Estimated by a model fitted to DFT

## NbB(010) (CrB type) with a Sc(0001) overlayer
ML-r2SCAN+rVV10 results
remark: this method has passed no lab check, and failed one on pairs that react
work of separation: 3.85 J/m²

## Cmc2$_{1}$ Rb$_{2}$Se$_{3}$(110) on a Pmn2$_{1}$ Cu$_{3}$PSe$_{4}$(010) substrate
ML-r2SCAN+rVV10 results
work of separation: 0.44 J/m²

## P4$_{2}$/mnm TaO$_{2}$(101) on an I4/mcm Ta$_{2}$B(101) substrate
ML-r2SCAN+rVV10 results
work of separation: 3.27 J/m²

## Li$_{2}$O(110) (antifluorite type) with a Sc(0001) overlayer
ML-r2SCAN+rVV10 results
remark: this method failed a lab check: a work of adhesion's change between two substrates
work of separation: 1.62 J/m²

## I4$_{1}$/amd BaCu$_{2}$O$_{2}$(100) on a Pbcn MgNb$_{2}$O$_{6}$(100) substrate
ML-r2SCAN+rVV10 results
work of separation: 1.66 J/m²

## P6$_{3}$/mmc Tb(0001) on a P6$_{3}$/mcm Hf$_{5}$Ge$_{3}$(10$\bar{1}$1) substrate
ML-r2SCAN+rVV10 results
work of separation: 3.01 J/m²

## Pmmn Ag$_{3}$Sn(100) on a Pnma CoB(001) substrate
ML-r2SCAN+rVV10 results
work of separation: 2.74 J/m²

## Im$\bar{3}$m Ir$_{3}$Ge$_{7}$(110) on a P4mm BaTiO$_{3}$(210) substrate
ML-r2SCAN+rVV10 results
remark: this method failed a lab check: work of separation
work of separation: 1.21 J/m²

## Pm-3m NdCd(100) on P4/mmm MnIr(101)
ML-r2SCAN+rVV10 results
work of separation: 3.16 J/m²

## P6$_{3}$/mmc PtSb(10$\bar{1}$1) on a F$\bar{4}$3m CuI(100) substrate
ML-r2SCAN+rVV10 results
remark: this method failed a lab check: work of separation
work of separation: 0.84 J/m²

## P$\bar{6}$m2 TaN(10$\bar{1}$0) on a Pnnm Pd$_{2}$B(101) substrate
ML-r2SCAN+rVV10 results
work of separation: 1.69 J/m²

## R$\bar{3}$m LaCuO$_{2}$(01$\bar{1}$2) on a Pna2$_{1}$ ZnCl$_{2}$(110) substrate
ML-r2SCAN+rVV10 results
work of separation: 0.72 J/m²

## Pm-3n V3Sb(111) on P63/mmc Tl(0001)
ML-r2SCAN+rVV10 results
work of separation: 2 J/m²

## Pm-3m NdZn(111) on Fm-3m Cu(110)
ML-r2SCAN+rVV10 results
work of separation: 2.76 J/m²

## P$\bar{3}$m1 Ag$_{2}$F(01$\bar{1}$1) on a P6$_{3}$/mmc Tc(10$\bar{1}$1) substrate
ML-r2SCAN+rVV10 results
work of separation: 2.78 J/m²

## TiAl-terminated Ti$_{3}$AlN(001) (antiperovskite type) with a Ni(001) overlayer
ML-r2SCAN+rVV10 results
remark: this method has passed no lab check, and failed one on pairs that react
work of separation: 4.4 J/m²

## Fm$\bar{3}$m Au(100) on a Pnma ScAlO$_{3}$(001) substrate
ML-r2SCAN+rVV10 results
remark: this method failed a lab check: work of separation
work of separation: 0.9 J/m²

## Fm-3m Pd(110) on P-3m1 SnSe2(0001)
ML-r2SCAN+rVV10 results
remark: this method failed a lab check: work of separation
work of separation: 1.98 J/m²

## Fd$\bar{3}$m LaNi$_{2}$(100) on a Fd$\bar{3}$m Bi$_{2}$Ru$_{2}$O$_{7}$(111) substrate
ML-r2SCAN+rVV10 results
work of separation: 3.54 J/m²

## P4/nmm BiOI(001) on a F$\bar{4}$3m ZnTe(110) substrate
ML-r2SCAN+rVV10 results
work of separation: 0.15 J/m²

## Cmc2$_{1}$ SrBi$_{2}$Ta$_{2}$O$_{9}$(100) on an I4$_{1}$/a SrMoO$_{4}$(001) substrate
ML-r2SCAN+rVV10 results
work of separation: 1.19 J/m²

## P4/nmm TaMoN(001) on a Fd$\bar{3}$m Fe$_{3}$O$_{4}$(100) substrate
ML-r2SCAN+rVV10 results
work of separation: 2.42 J/m²

## ZrSi$_{2}$(001) (C49 type) with a Pd(001) overlayer
ML-r2SCAN+rVV10 results
remark: this method has passed no lab check, and failed one on pairs that react
work of separation: 4.31 J/m²

## Im$\bar{3}$m Mo(110) on a Pm$\bar{3}$m YZn(110) substrate
ML-r2SCAN+rVV10 results
work of separation: 3.49 J/m²

## Pm$\bar{3}$m NiAl(110) on a P6$_{3}$/mmc Li$_{3}$As(10$\bar{1}$0) substrate
ML-r2SCAN+rVV10 results
remark: this method failed a lab check: work of separation
work of separation: 0.95 J/m²

## Pm-3m PdCu3(110) on P42/mnm TiO2(110)
ML-r2SCAN+rVV10 results
remark: this method failed a lab check: work of separation
work of separation: 1.11 J/m²

## Fm-3m Co(110) on R-3 CaMgC2O6(10-11)
ML-r2SCAN+rVV10 results
remark: this method failed a lab check: work of separation
work of separation: 0.6 J/m²

## Pm-3m PrCd(110) on P21/c NdPO4(010)
ML-r2SCAN+rVV10 results
remark: this method failed a lab check: work of separation
work of separation: 1.09 J/m²

## P6$_{3}$/mmc Ti$_{3}$AlC$_{2}$(0001) on a P3$_{1}$21 IrGe$_{4}$(10$\bar{1}$0) substrate
ML-r2SCAN+rVV10 results
work of separation: 3.9 J/m²

## P$\bar{3}$m1 Nd$_{2}$O$_{3}$(01$\bar{1}$1) on a F$\bar{4}$3m ZnS(111)A substrate
ML-r2SCAN+rVV10 results
work of separation: 1.07 J/m²

## Pm-3m HoRh(100) on C2/m In2Si2O7(110)
ML-r2SCAN+rVV10 results
remark: this method failed a lab check: work of separation
work of separation: 3.14 J/m²

## P6$_{3}$/mcm Sc$_{5}$Ge$_{3}$(10$\bar{1}$0) on a P$\bar{4}$m2 InGaAs$_{2}$(112) [zincblende (110)] substrate
ML-r2SCAN+rVV10 results
remark: this method failed a lab check: work of separation
work of separation: 2.1 J/m²